Approximate values from a learned model for known or invented materials (not simulated directly):

[ML-r²SCAN+rVV10] ordered Hg₀.₅Mg₀.₅S (P4̄m2), temperature: 300: Tr(κ_L)/3 of the isotopically pure material at room temperature (BTE, r2SCAN functional) = 2.02 W/(m·K)
[ML-r²SCAN+rVV10] Hf₃Cu₄Si₃HgS₁₇ (P1̄): Tr(κ_L)/3 of the isotopically pure material at room temperature (BTE, r2SCAN functional) = 1.19 W/(m·K)